Machine-learning estimates, not calculations

At the estimated HSE level, the Na_{i}–P_{Hf} complex in baddeleyite-type HfO2 shows a binding energy of the complex for Fermi level at the conduction band minimum (isolated defects minus complex) of 1.44 eV.